Estimated by a model fitted to DFT

[surrogate r2SCAN+rVV10] V-terminated cubic perovskite-type SrVO3(001) covered by CoAl(110) (remark: this method has passed no lab check, and failed one on pairs that react): work of separation W_sep = 1.64 J/m²
[surrogate r2SCAN+rVV10] Cu3Al(001) grown on Rh(110): work of separation W_sep = 3.99 J/m²